- Al3AuSr3Si2 [P-62m], (10-10) surface: ML-DFT-r2SCAN electron work function 2.29 eV